AgGa8Al2 (P4/mmm, #123) by ML-r2SCAN meta-GGA -> plasma frequency 8.53 eV
YbMnGe (P-62m) by ML-r2SCAN meta-GGA -> plasma frequency 1.09 eV
Ca3Pd8Cu (C2, #5) by ML-r2SCAN meta-GGA -> plasma frequency 3.20 eV
Y6AgIn2 (P42/mnm, #136) by ML-r2SCAN meta-GGA -> plasma frequency 1.69 eV
Ni3Pd3Sn2 (Pmmm, #47) by ML-r2SCAN meta-GGA -> plasma frequency 2.07 eV
Y3Pd20P6 (Fm-3m, #225) by ML-r2SCAN meta-GGA -> plasma frequency 2.75 eV
Sc2CoCu (P4/mmm) by ML-r2SCAN meta-GGA -> plasma frequency 4.68 eV
V2Pt9Zn (P4/mmm) by ML-r2SCAN meta-GGA -> plasma frequency 3.60 eV
ZrMn2SiC (Cmcm, #63) by ML-r2SCAN meta-GGA -> plasma frequency 2.46 eV
NdMn4Al8 (P4/mmm, #123) by ML-r2SCAN meta-GGA -> plasma frequency 2.61 eV
La2AsMg (Cmcm, #63) by ML-r²SCAN+rVV10 -> plasma frequency 2.16 eV
ScUFe3Si4 (Imma, #74) by ML-r2SCAN meta-GGA -> plasma frequency 1.69 eV
Zr4IrPd3 (Pm, #6) by ML-r2SCAN meta-GGA -> plasma frequency 2.89 eV
Pt7BiSb2 (I4/mmm, #139) by ML-r2SCAN meta-GGA -> plasma frequency 4.06 eV
CaGaTeO5 (C2/c, #15) by ML-r2SCAN meta-GGA -> plasma frequency 1.71 eV
Ir5ZnAu4 (P4/mmm, #123) by ML-r2SCAN meta-GGA -> plasma frequency 5.64 eV
LaRhGe2Si (I4mm, #107) by ML-r2SCAN meta-GGA -> plasma frequency 4.17 eV
Co3Pt7 (P4/mmm, #123) by ML-r²SCAN+rVV10 -> plasma frequency 5.77 eV
Gd2FeSi2 (C2/m, #12) by ML-r2SCAN meta-GGA -> plasma frequency 1.43 eV
NaHf2Ti2 (P-3m1, #164) by ML-r²SCAN, from the Fermi surface -> mean plasma frequency 2.65 eV
HfAu5Bi (P4/mmm, #123) by ML-r2SCAN meta-GGA -> plasma frequency 4.47 eV
Pd5Cu6B (C2/m, #12) by ML-r2SCAN meta-GGA -> plasma frequency 4.98 eV
Ba6Zn5Co2As5Pt6 (Pmmm) by ML-r2SCAN meta-GGA -> plasma frequency 2.39 eV
Pd4PtAg (Fddd, #70) by ML-r2SCAN meta-GGA -> plasma frequency 4.78 eV
CoFeSe4 (P21/c, #14) by ML-r²SCAN+rVV10 -> plasma frequency 1.52 eV
Y2AgB2RuRh4 (P4/mmm, #123) by ML-r2SCAN meta-GGA -> plasma frequency 3.69 eV
Sc2InSe (R-3m) by ML-r2SCAN meta-GGA -> plasma frequency 3.61 eV
Mg2TiIn4 (I4/mmm, #139) by ML-r2SCAN meta-GGA -> plasma frequency 4.34 eV
Sc4Al16GaCu (P3m1, #156) by ML-r2SCAN meta-GGA -> plasma frequency 3.98 eV
Fe2CoAu2CuZn2 (P-4m2) by ML-r2SCAN meta-GGA -> plasma frequency 5.94 eV
Ti7V7Zn11Mo7Rh9 (F-43m, #216) by ML-r²SCAN, from the Fermi surface -> mean plasma frequency 1.60 eV
Sc6Nb3C8 (P1) by ML-r2SCAN meta-GGA -> plasma frequency 2.18 eV